Estimated by a model fitted to DFT

Formula & Space group & Case & Theory & Result \\
\hline
GaN & - & phosphorus substitutional on nitrogen paired with a chlorine substitutional on nitrogen & estimated HSE06 & complex binding energy for Cl$_{N}^{2+}$ + P$_{N}^{0}$ -> (Cl$_{N}$-P$_{N}$)$^{2+}$ (positive if bound) -0.01 eV \\
monoclinic HfO2 & P21/c & Be on Hf's site next to Sc on Hf's site & surrogate HSE06 & complex binding energy for neutral defects (positive if bound) 1.09 eV \\
GaAs & - & tungsten substitutional on gallium paired with an iron substitutional on gallium & ML-predicted HSE06 & complex binding energy for Fe$_{Ga}^{0}$ + W$_{Ga}^{2+}$ -> (Fe$_{Ga}$-W$_{Ga}$)$^{2+}$ (positive if bound) 0.51 eV \\
alpha-Al$_2$O$_3$ & - & chlorine interstitial paired with a silicon substitutional on aluminum & ML-predicted HSE06 & complex binding energy for Si$_{Al}^{+}$ + Cl$_{i}^{0}$ -> (Si$_{Al}$-Cl$_{i}$)$^{+}$ (positive if bound) 0.27 eV \\
Ge & - & fluorine interstitial paired with a substitutional tin dopant & ML-predicted HSE06 & complex binding energy for Sn$_{Ge}^{0}$ + F$_{i}^{-}$ -> (Sn$_{Ge}$-F$_{i}$)$^{-}$ (positive if bound) -0.01 eV \\
baddeleyite (ZrO$_2$) & - & tungsten substitutional on zirconium paired with a magnesium substitutional on zirconium & ML-HSE06 & complex binding energy for Mg$_{Zr}^{2-}$ + W$_{Zr}^{0}$ -> (Mg$_{Zr}$-W$_{Zr}$)$^{2-}$ (positive if bound) 0.13 eV \\
InP & - & oxygen interstitial paired with the lithium interstitial & ML-estimated HSE06 & complex binding energy for Fermi energy at the conduction band edge (positive if bound) 0.28 eV \\
AlN & - & germanium substitutional on aluminum paired with an iron substitutional on aluminum & ML-estimated HSE06 & complex binding energy for Fermi energy at the valence band edge (positive if bound) -0.42 eV \\
3C-SiC & F-43m & Bi on C's site next to a vacancy of C & surrogate HSE06 & complex binding energy for Bi$_{C}^{+}$ + V$_{C}^{+}$ -> (Bi$_{C}$-V$_{C}$)$^{2+}$ (positive if bound) 1.61 eV \\
Si & - & nitrogen interstitial paired with a substitutional scandium dopant & estimated HSE06 & complex binding energy for Fermi energy at mid-gap (positive if bound) 1.33 eV \\
anatase TiO2 & I41/amd & vacancy of O next to interstitial Co & estimated HSE06 & complex binding energy for neutral defects (positive if bound) 0.01 eV \\
monoclinic Ga$_2$O$_3$ & - & hydrogen interstitial paired with the fluorine interstitial & ML-predicted HSE06 & complex binding energy for F$_{i}^{-}$ + H$_{i}^{+}$ -> (F$_{i}$-H$_{i}$)$^{0}$ (positive if bound) 0.97 eV \\
h-BN & - & manganese interstitial paired with the carbon interstitial & surrogate HSE06 & complex binding energy for C$_{i}^{-}$ + Mn$_{i}^{0}$ -> (C$_{i}$-Mn$_{i}$)$^{-}$ (positive if bound) 4.14 eV \\
c-In$_2$O$_3$ & - & calcium substitutional on indium paired with an arsenic substitutional on oxygen & ML-HSE06 & complex binding energy for Fermi level at the host's own trapped hole's level (positive if bound) 1.95 eV \\
monoclinic ZrHfO$_4$ & Pc & boron substitutional on hafnium paired with a silver substitutional on zirconium, ordered alloy structure & ML-predicted HSE06 & complex binding energy for Ag$_{Zr}^{3-}$ + B$_{Hf}^{-}$ -> (Ag$_{Zr}$-B$_{Hf}$)$^{4-}$ (positive if bound) 0.23 eV \\
HfSiO4 & I41/amd & Br on O's site next to Ti on Si's site & surrogate HSE06 & complex binding energy for Br$_{O}^{2+}$ + Ti$_{Si}^{0}$ -> (Br$_{O}$-Ti$_{Si}$)$^{2+}$ (positive if bound) 0.65 eV \\